These calculated values have been blurred a little, so none is exact

Crystal & Space group & Case & Functional & Remark & Result \\
\hline
Hf0.5Zr0.5O2 in hafnia's polar orthorhombic form, with Hf and Zr in alternate (001) planes & - & Sc_Hf-Sc_Hf pair & approximate HSE06 & the host may rearrange around Sc_Hf–Sc_Hf(+1) & ε(+1/0) − E_V 0.84 eV \\
wurtzite AlN & - & Ge on Al's site next to O on N's site & approximate HSE06 & - & (0/-2) level measured from the valence band maximum 4.64 eV \\
wurtzite GaN & - & Cd substituting for Ga beside a C atom occupying a Ga site & approximate HSE06 & - & +1/0 charge-state transition energy above the VBM 1.62 eV \\
zinc-blende AlAs & - & O on As's site next to Si on Al's site & approximate HSE06 & - & transition level above valence band (+2/+1) 0.54 eV \\
beta-Si3N4 & - & Ge atom occupying a Si site next to Si substituting for N & approximate HSE06 & Ge_Si–Si_N can rearrange into a lower defect & E(+3/+2) − E_VBM 0.84 eV \\
beta-SiC & - & aluminum substituting for silicon paired with a missing silicon atom & approximate HSE06 & Al_Si–v_Si(-1) can rearrange into a lower defect; Al_Si–v_Si can rearrange into a lower defect & (-1/-2) level measured from the valence band maximum 1.66 eV \\
rutile SnO2 & - & substitutional N on the O sublattice paired with N replacing an O atom & approximate HSE06 & - & (0/-1) level measured from the valence band maximum 2.45 eV \\
alpha-Al2O3 & R-3c & C_O-Y_Al complex & approximate HSE06 & C_O–Y_Al(-2) has rearranged away from the named sites & -1/-2 ionization level above the VBM 4.88 eV \\
rutile GeO2 & P42/mnm & N_O-N_O pair & approximate HSE06 & - & transition level above valence band (-1/-2) 2.62 eV \\
monoclinic HfO2 & - & Cu atom at an interstitial site beside Sr replacing a Hf atom & approximate HSE06 & - & ε(0/-1) above the valence band maximum 2.69 eV \\
α-quartz SiO2 & - & Hf on the Si sublattice in the first coordination shell of the Li_i defect & approximate HSE06 & the host may rearrange around Hf_Si–Li_i(-1) & +1/-1 level, VBM-referenced 6.14 eV \\
MgO & Fm-3m & nearest-neighbour configuration of N at a site normally held by O and the N_O substitutional defect & approximate HSE06 & - & position of the -1/-2 level above the VBM 3.53 eV \\